Estimates, from a fitted model

Columns: ML-estimated fundamental band gap [eV]; ML-estimated melting point [K]
Li2In2SiTe6 is 1.6 911
Na2Zn2CoAsP2 is 1.0 1167
Sb0.15In0.85HO2 is 3.8 1241
GaCoF6 is 3.5 985
FeRhW2O9 is 1.5 1445
YH6N2Cl3 [#2] is 5.6 601
NiSn5Te8 is 0.28 824
PrBiSSeO is 0.55 1393
SbRuS is 1.0 1545
KCd4As2.85N0.15 is 0.44 994
Ga1.92Cu0.08S2.7 is 2.6 1349
Nd2Hg10Te9Se4 is 0.67 1031
AsSeH is 2.2 428
SnSe0.5O0.5 is 0.9 1035
CuSbPbS2.04Se0.96 is 1.1 853
Cs2AgBi0.85Sb0.15Cl6 [#225] is 2.7 800